Estimates from a network trained on simulations for possibly hypothetical materials:

ML-r²SCAN+rVV10 predicts that Fm-3m CaF2(110) on Pmmm KAuO2(010) has an interface dipole Δ of 1.08 eV.
ML-r²SCAN+rVV10 gives a film of K(100) on HoAuSn(100) an interface dipole Δ of -1.94 eV.
ML-r²SCAN+rVV10 gives a film of IrF$_3$(10-14) on Sr$_2$TiO$_4$(001), coincidence cell 2 an interface dipole Δ of 4.22 eV.
ML-r²SCAN+rVV10 predicts that a film of LaOCl(001) on AlInP$_2$(001) [zincblende (100)], coincidence cell 3 has an interface dipole Δ of -0.18 eV.
ML-r²SCAN+rVV10 predicts that a film of tetragonal BaTiO$_3$(210) on CsF(110) has an interface dipole Δ of 2.43 eV.
ML-r²SCAN+rVV10 predicts that a film of BiSe$_2$(10-1) on MgF$_2$(101), coincidence cell 2 has an interface dipole Δ of -0.08 eV.
ML-r²SCAN+rVV10 gives a film of VN(100) on cubic HfO$_2$(111) an interface dipole Δ of -0.31 eV.
ML-r²SCAN+rVV10 gives a film of monoclinic MoO$_2$(10-1) on LaInO$_3$(100) an interface dipole Δ of 1.50 eV.
ML-r²SCAN+rVV10 gives a film of MgTa$_2$O$_6$(100) on cubic SrSnO$_3$(100) an interface dipole Δ of 2.09 eV.
ML-r²SCAN+rVV10 gives Fd-3m MgIn2S4(100) on Cmcm KCuO2(010) an interface dipole Δ of 1.87 eV.
ML-r²SCAN+rVV10 predicts that a film of NdTe(100) on SnO$_2$(110) has an interface dipole Δ of -2.62 eV.
ML-r²SCAN+rVV10 gives lanthanum chromite (100) [Pnma]/selenium dioxide (100) [P4_2/mbc] an interface dipole Δ of -0.95 eV.
ML-r²SCAN+rVV10 gives P4/nmm CaHBr(001) on Pm-3m CsPbCl3(100) an interface dipole Δ of 0.13 eV.
ML-r²SCAN+rVV10 predicts that a film of PbZrO$_3$(001) on AlAs(100) has an interface dipole Δ of -1.91 eV.
ML-r²SCAN+rVV10 predicts that a film of Sr$_3$V$_2$O$_8$(0001) on Ca$_3$Ti$_2$O$_7$(100), coincidence cell 2 has an interface dipole Δ of -0.78 eV.
ML-r²SCAN+rVV10 predicts that P-6m2 InSe(0001) on P63/mmc MoS2(0001) has an interface dipole Δ of -0.03 eV.
ML-r²SCAN+rVV10 gives Fm-3m CoSi2(110) on R-3m RbTmO2(0001) an interface dipole Δ of 3.36 eV.
ML-r²SCAN+rVV10 gives a film of K$_3$OI(100) on Sr$_2$In$_2$O$_5$(100) an interface dipole Δ of -2.53 eV.
ML-r²SCAN+rVV10 gives a film of WTe$_2$(001) on hexagonal CdSe(10-10) an interface dipole Δ of -0.33 eV.
ML-r²SCAN+rVV10 predicts that a film of Pt(110) on NdGaO$_3$(100) has an interface dipole Δ of 0.46 eV.
ML-r²SCAN+rVV10 gives a film of SrWO$_4$(112) on cubic GeTe(100) an interface dipole Δ of -0.43 eV.
ML-r²SCAN+rVV10 gives P63/mmc AuSn(10-10) on I4/mmm Na4OI2(001) an interface dipole Δ of 0.64 eV.
ML-r²SCAN+rVV10 predicts that a film of Pr(0001) on SiC$_2$N$_4$(100) has an interface dipole Δ of -1.97 eV.
ML-r²SCAN+rVV10 gives a film of La$_2$O$_2$Te(102) on ZnO(10-10) an interface dipole Δ of -1.33 eV.